Machine-learning estimates, not calculations

Calculations on hexagonal cobalt(10-11) with a perovskite Ti3AlC(111) overlayer with ML-estimated r2SCAN+rVV10 yield a work of separation of 4.8 J/m².

Calculations on orthorhombic nickel ferrite (100) [spinel (110)] with a cubic strontium zirconate (110) overlayer with ML-estimated r2SCAN+rVV10 yield a work of separation of 3.18 J/m².

With ML-estimated r2SCAN+rVV10, we obtain for cubic rubidium sulfide (111) with a trigonal titanium diselenide (0001) overlayer (remark: this method failed a lab check: work of separation) a work of separation of 0.29 J/m².

Calculations on monoclinic titanium trisulfide (001) with a rhombohedral gallium fluoride (10-14) overlayer with ML-estimated r2SCAN+rVV10 yield a work of separation of 0.35 J/m².